A fitted model's guesses

When triclinic KMn₅Co₃O₁₄ (potassium manganese cobalt oxide) (space group P1̄) (T/K = 300) is calculated with ML-r2SCAN+U, the k_L (no isotope scattering) is 18.5 W/m-K.
When rhombohedral Y₄Be₃O₉ (yttrium beryllium oxide) (space group R3) is calculated with ML-r2SCAN+U and HSE06, the total (electronic + ionic) dielectric constant is 14.5.